Estimates, from a fitted model

For each compound: ML-estimated compression modulus [GPa]; ML-estimated Debye temperature [kelvin]
NiHOF | 68 470
Al₂As | 69 350
KNa₃(RhS₃)₂ | 48.9 300
Yb₄CdCl₂O₁₂ | 81 310
CsScSiO4 (Pna21) | 64 400
CuNb₂Pb₃O₉ | 90 310
ZrClO (Pmmn) | 38.0 280
Zn₄OF₆ | 106 390
Yb₀.₈Sb₀.₂CeS₃ | 73 280
Rb₂TeO₄ (rubidium tellurate) | 32.9 220
BaNiGe₂O₆ | 86 380
Ru₃Se₂ | 162 310
AlSe (aluminum monoselenide) (P-6m2) | 29.2 240
Rb₉Ca₃ZnH₁₇ | 15.8 240
NbPdNi₂Sn₂ (R3m) | 137 240
Ho₀.₁₉Ce₀.₈₁RhAs | 101 250